Ti12W (space group R-3m)
functional: ML-DFT (r2SCAN)
ω_p: 2.0 eV

W2B on Ge(001)
functional: ML-r2SCAN with HSE06 band edges
remark: this method failed a lab check
Schottky barrier height for electrons: 0.6 eV

NbHf4C5 (space group I4/m), (100) surface
functional: ML-DFT (r2SCAN)
surface energy σ: 2.2 J/m²

Ca₂N contact on GaN(0001̄)
functional: ML-r2SCAN with HSE06 band edges
remark: this method failed a lab check
Schottky barrier height for electrons: 1.7 eV

Zn₄Sn₃WP₁₆O₄₈ (space group P1)
functional: ML-DFT (r2SCAN)
shear modulus of elasticity: 21 GPa

SrFeSeO₆ (space group C2), calculated at 300 K
functional: ML-r2SCAN+U
κ_lat without phonon-isotope scattering: 6 W/m·K

a-Ga₀.₆Si₀.₄O₁.₂₄N₀.₃₁/4H-SiC interface
functional: ML-r2SCAN with hybrid band edges
remark: a learned potential made the glass; this method failed a lab check
conduction band discontinuity ΔE_c (positive if higher in Ga₀.₆Si₀.₄O₁.₂₄N₀.₃₁): 0.1 eV

Sc8FeAu2 (space group C2/m)
functional: ML-DFT (r2SCAN)
ω_p: 1.3 eV

MgCuSb(110) surface (space group F4̄3m)
functional: ML-DFT (r2SCAN)
work function: 4.0 eV

Sc₂PtAlS (space group P4/nmm)
functional: ML-DFT (r2SCAN)
B_0: 111 GPa

Y₂Se₃ (space group Fddd), zirconium incorporated on the yttrium sublattice
functional: ML-hybrid DFT (HSE06)
remark: further charges may be stable
transition level ε(0/+1) measured from the VBM: 1.8 eV

a-SnO₂-In₂O₃-Y₂O₃-Ta₂O₅ (15 mol% In₂O₃, 6.3 mol% Y₂O₃ and 3.8 mol% Ta₂O₅, balance SnO₂)
functional: ML-r2SCAN+rVV10
remark: a learned potential made the glass
mass density (ρ): 6.7 g/cc

Ba₅Al₆Cu₂Pt₃ (space group P4)
functional: ML-DFT (r2SCAN)
estimated E_g: 0.0 eV

CaAu₄In₈Ge (space group P4mm)
functional: ML-DFT (r2SCAN)
ω_p: 4.9 eV

amorphous Si64Mg16N11Zn9 oxide
functional: ML-r2SCAN+rVV10
remark: a learned potential made the glass
elastic modulus: 74 GPa

a-HfSiO₄ with a Ba₃Hf metal gate
functional: ML-DFT (r2SCAN)
remark: a learned potential made the glass; this method failed a lab check
effective work function (EWF): 3.6 eV

GaAlSi₂Se₂(123̄2) surface (space group R3̄m)
functional: an ML model of the study of adsorption in HSE06 (starting from r2SCAN's structures)
DFT-HSE06 adsorption energy of atomic oxygen: -0.3 eV

amorphous Si42Te33S25
functional: ML-DFT (r2SCAN)
remark: a learned potential made the glass
low-frequency dielectric constant: 8

uklonskovite (NaMg(SO₄)F·2H₂O)
functional: ML-hybrid DFT (HSE06)
estimated E_g: 7.5 eV

K2Tl2SiO4 (space group P-1), (112) surface
functional: ML-DFT (r2SCAN)
IP: 4.0 eV

Ca2WMoO6 (space group C2/m), neutral Mo vacancy, Mo-rich
functional: ML-r2SCAN+U
formation energy: 1.0 eV

La₂Ni₃ contact on Si(110), with interfacial As
functional: ML-DFT (r2SCAN)
specific interfacial energy: -1.4 J/m²

Cd(AsF₆)₂ (space group P1), fluorine-site vacancy
functional: ML-DD-RSH-CAM
remark: further charges may be stable
acceptor ionization energy (-1/0): 8.5 eV

IrP₂ (space group P2₁/c), interstitial hydrogen, in the growth limit that most favours this defect
functional: ML-r2SCAN with HSE06 band edges
remark: further charges may be stable
ΔH_f (E_F = E_VBM + E_g/2): 1.8 eV